Neural-network predictions (not simulated directly):

Calculations on a Fe substitutional on Si in trisilicon tetranitride (Si3N4) (P63/m, hexagonal) with ML-r2SCAN with HSE06 band edges (remark: further charges may be stable) yield a transition level ε(0/+1) measured from the VBM of 0.51 eV. With ML-r2SCAN+rVV10 with HSE06 band edges, we obtain for Pm on Ca's site in Ba2CaAl2As4 (C2/m) (remark: further charges may be stable; 4f levels left out) a transition level ε(0/+1) measured from the VBM of 0.78 eV. With ML-r2SCAN with HSE06 band edges, we obtain for a C substitutional on O in Ca3Cr8O36Zn9 (C2/m, monoclinic) (remark: further charges may be stable) a transition level ε(0/+1) measured from the VBM of 2.57 eV. Calculations on an In substitutional on Cd in Cd4Te5Zn (R3m, rhombohedral) with ML-HSE06 (remark: further charges may be stable) yield a transition level ε(0/+1) measured from the VBM of 1.59 eV. Calculations on a Pd substitutional on O in calcium magnesium dicarbonate (CaMg(CO3)2) (R-3, rhombohedral) with ML-HSE06 (remark: further charges may be stable) yield a transition level ε(0/+1) measured from the VBM of 2.78 eV. With ML-HSE06, we obtain for an interstitial H atom in silver indium disulfide (AgInS2) (I-42d, tetragonal) (remark: further charges may be stable) a transition level ε(0/+1) measured from the VBM of 1.47 eV. With ML-r2SCAN with HSE06 band edges, we obtain for a F substitutional on O in CuO5Sc3 (Pbam, orthorhombic) (remark: further charges may be stable) a transition level ε(0/+1) measured from the VBM of 2.90 eV. Calculations on a Si substitutional on P in AlCdKP2 (P2/m, monoclinic) with ML-r2SCAN with HSE06 band edges (remark: further charges may be stable) yield a transition level ε(0/+1) measured from the VBM of 0.11 eV. With ML-HSE06, we obtain for a missing Se atom in BiKSe2 (P-1, triclinic) (remark: further charges may be stable) a transition level ε(0/+1) measured from the VBM of 1.38 eV. With ML-r2SCAN+rVV10 with HSE06 band edges, we obtain for a Sb substitutional on Ge in GeSSr3 (Pnma, orthorhombic) (remark: further charges may be stable) a transition level ε(0/+1) measured from the VBM of 0.82 eV. Calculations on a missing O atom in orthorhombic perovskite yttrium orthoscandate with ML-r2SCAN with HSE06 band edges (remark: further charges may be stable) yield a transition level ε(0/+1) measured from the VBM of 4.09 eV. Calculations on As on Ge's site in SrCa3Ge2 (Pmc21) with ML-HSE06 (remark: further charges may be stable) yield a transition level ε(0/+1) measured from the VBM of 0.80 eV. With ML-HSE06, we obtain for a B substitutional on Ge in GeO4Pd (C2/m, monoclinic) (remark: further charges may be stable) a transition level ε(0/+1) measured from the VBM of 0.50 eV. With ML-DD-RSH-CAM, we obtain for a missing O atom in hafnium titanate (HfTiO4) (P-1, triclinic) (remark: further charges may be stable) a transition level ε(0/+1) measured from the VBM of 4.76 eV. Calculations on a vanadium substitutional on O in O3Se2Te2 (P212121, orthorhombic) with ML-HSE06 (remark: further charges may be stable) yield a transition level ε(0/+1) measured from the VBM of 1.16 eV. Calculations on a F substitutional on S in CdHg2Na6S6 (Cc, monoclinic) with ML-HSE06 (remark: further charges may be stable) yield a transition level ε(0/+1) measured from the VBM of 1.81 eV.